Estimates, from a fitted model

# ML-estimated optical dielectric constant
CaCu3Si4O12, 3.3
In0.06Ga0.94N (P6_3mc), 5.1
Cs3N, 5.7
CuIn0.27Al0.73Te2 (I-42d), 8
Ca0.3Ba0.7Se, 4.9
Ir2Ta4O13, 6.1
Tl3Er2Na2Cl17, 3.0
Bi2Ge2SeTe4, 33
Ir2HgS4, 11
CoCl3 (cobalt trichloride), 4.4
Lu0.8In1.2O3, 3.8
PdMnSc2O6, 6.2
In1.9Sn0.1O3 (Ia-3), 4.0
Fe0.9Cu0.1Cr2S4 (Fd-3m), 12
KBFeO3, 2.8
ScMn7O12 (C2/m), 6.6
B12Ba2Ni2O22, 2.8
Rb2LaBr5, 3.1
Hg2SrAs2, 15
Co3AsF14, 2.3
Sn0.41TePb0.59, 39
RbMnNi2F9, 2.3
Bi2Se0.75O2.25, 11
GaVO4, 4.1
Y2Ca2S3O2, 4.7
Ce2P24Os9Pt9, 18
La2FeO4, 4.8
Ir2SeO7, 7.0
CuWS4 (P-1), 8
W4Sm4O11, 6.7
LaTbO3, 4.2
Mg0.98Fe0.02O, 3.0